Estimates for ideal, clean interfaces

- tetragonal SrGa4(112) on top of orthorhombic PtO2(110): ML-estimated r2SCAN+rVV10 (remark: this method failed a lab check: work of separation) interfacial work of separation 3.3 J/m2
- P63/mmc Ti3Al(0001) on Fm-3m Ir(110): ML-estimated r2SCAN+rVV10 interfacial work of separation 6.19 J/m2
- hexagonal Zr(10-11) on top of cubic NbRuSb(110): ML-estimated r2SCAN+rVV10 (remark: this method failed a lab check: work of separation) interfacial work of separation 3.5 J/m2
- L12 ThRh3(100) on top of tetragonal SnF4(001): ML-estimated r2SCAN+rVV10 (remark: this method failed a lab check: work of separation) interfacial work of separation 1.29 J/m2
- B2 NdCd(100) on top of rutile-type RuO2(110): ML-estimated r2SCAN+rVV10 interfacial work of separation 5.15 J/m2
- Cmc21 K2S3(110) on Pm-3m Na3OCl(110): ML-estimated r2SCAN+rVV10 interfacial work of separation 0.4 J/m2
- tetragonal BaNb4O6(001) on top of hexagonal Mg(0001): ML-estimated r2SCAN+rVV10 interfacial work of separation 1 J/m2
- cubic HfN(100) on top of rhombohedral IrF3(10-11): ML-estimated r2SCAN+rVV10 (remark: this method failed a lab check: work of separation) interfacial work of separation 4.04 J/m2
- hexagonal AlB2(0001) on top of half-Heusler NbFeSb(110): ML-estimated r2SCAN+rVV10 (remark: this method failed a lab check: work of separation) interfacial work of separation 2.92 J/m2
- face-centered cubic Rh(111) on top of monoclinic Nb2Se(100): ML-estimated r2SCAN+rVV10 interfacial work of separation 3.36 J/m2
- L12-ordered CuAu3(111) on top of cubic ScPd3(111): ML-estimated r2SCAN+rVV10 interfacial work of separation 3.28 J/m2
- orthorhombic antiperovskite Ba3GeO(010) on top of scheelite-type CaWO4(001): ML-estimated r2SCAN+rVV10 interfacial work of separation 0.93 J/m2